Estimates from a network trained on simulations

Within ML-r2SCAN meta-GGA, a neutral Ca vacancy in LaRu4Ca12 (Im-3) (Ca-rich) is found to have an E_form of 1.41 eV. Within ML-r2SCAN meta-GGA, a neutral Ag-site vacancy (V_Ag) in Ag4 Br8 Ce1 Cu3 (P-1) (μ_Ag at the Ag-rich limit) is found to have an E_form of -0.20 eV. Within ML-r2SCAN meta-GGA, a neutral N-site vacancy (V_N) in Ga2 Ge1 Mg1 N4 (Pmn21) (μ_N at the N-rich limit) is found to have an E_form of 3.82 eV. A neutral Cu-site vacancy (V_Cu) in Ba1 Cu1 S3 Y1 (P21/m) (μ_Cu at the Cu-rich limit) was studied in ML-r2SCAN+rVV10, where its E_form equals 0.57 eV. A neutral Rh-site vacancy (V_Rh) in Br6 In1 Rh1 (C2) (μ_Rh at the Rh-rich limit) was studied in ML-r2SCAN+rVV10, where its E_form equals 4.29 eV. A neutral S-site vacancy (V_S) in Mg1 S3 Zr1 (P21/c) (μ_S at the S-rich limit) was studied in ML-r2SCAN meta-GGA, where its E_form equals 3.62 eV. A neutral B-site vacancy (V_B) in B3 Mn1 Re2 (P-3m1) (μ_B at the B-rich limit) was studied in ML-r2SCAN meta-GGA, where its E_form equals 0.83 eV. Within ML-r2SCAN meta-GGA, a neutral O-site vacancy (V_O) in Na3NO4 (sodium orthonitrate) (Pbca) (μ_O at the O-rich limit) is found to have an E_form of 2.19 eV. A neutral O-site vacancy (V_O) in Nb7 O12 Sc1 (P21/c) (μ_O at the O-rich limit) was studied in ML-r2SCAN meta-GGA, where its E_form equals 5.47 eV. A neutral O vacancy in GaRhO3 (R-3c) (O-rich) was studied in ML-HSE06 hybrid DFT, where its E_form equals 3.63 eV. A neutral N-site vacancy (V_N) in N26 Ti25 (R-3m) (μ_N at the N-rich limit) was studied in ML-r2SCAN meta-GGA, where its E_form equals 1.80 eV. A neutral Ga-site vacancy (V_Ga) in Ag1 Ga1 Pr1 (I41md) (μ_Ga at the Ga-rich limit) was studied in ML-r2SCAN meta-GGA, where its E_form equals 1.58 eV. A neutral Se vacancy in CaPb31Se32 (Pm-3m) (Se-rich) was studied in ML-r2SCAN+rVV10, where its E_form equals 2.45 eV. A neutral Ir-site vacancy (V_Ir) in ordered La3Sn2.25Ge0.75Ir2Pd (P-62m) (μ_Ir at the Ir-rich limit) was studied in ML-r2SCAN meta-GGA, where its E_form equals 0.58 eV. Within ML-r2SCAN+rVV10, a neutral Se-site vacancy (v_Se) in Mn1 Se4 V2 (C2/m) (μ_Se at the Se-rich limit) is found to have an E_form of 3.17 eV. Within ML-r2SCAN+rVV10, a neutral Sb vacancy in Ag6InSb (P4/mmm) (Sb-rich) is found to have an E_form of 0.83 eV. Within ML-r2SCAN meta-GGA, a neutral Ru vacancy in RuAs4 (C2/m) (Ru-rich) is found to have an E_form of 2.87 eV. Within ML-r2SCAN meta-GGA, a neutral N vacancy in Be2N (R-3m) (N-rich) is found to have an E_form of 4.67 eV. A neutral O-site vacancy (v_O) in Ca3 O4 V1 (I4/mmm) (μ_O at the O-rich limit) was studied in ML-r2SCAN meta-GGA, where its E_form equals 6.79 eV. A neutral Sb-site vacancy (V_Sb) in La1 Sb1 Te3 (P21/c) (μ_Sb at the Sb-rich limit) was studied in ML-r2SCAN+rVV10, where its E_form equals 0.97 eV. Within ML-r2SCAN+rVV10, a neutral Si-site vacancy (V_Si) in SiS2 (silicon disulfide) (P21/c) (μ_Si at the Si-rich limit) is found to have an E_form of 4.14 eV. A neutral Bi-site vacancy (V_Bi) in Bi1 Ga1 O5 Sr2 (Ima2) (μ_Bi at the Bi-rich limit) was studied in ML-r2SCAN meta-GGA, where its E_form equals 4.68 eV. Within ML-r2SCAN+rVV10, a neutral Au-site vacancy (V_Au) in Au1 Sb1 Sc1 (Imm2) (μ_Au at the Au-rich limit) is found to have an E_form of 0.60 eV. Within ML-r2SCAN meta-GGA, a neutral Sr-site vacancy (V_Sr) in Sr3WO6 (tristrontium tungstate) (P21/c) (μ_Sr at the Sr-rich limit) is found to have an E_form of 8.59 eV.